Predictions of a model fitted to DFT for real and hypothetical materials:

ML-r2SCAN meta-GGA run on Y5Sn3/SiGe(110) contact finished: γ_int = -0.09 J/m^2
ML-r2SCAN meta-GGA run on HfGe on InGaAs2(110) finished: γ_int = 0.65 J/m^2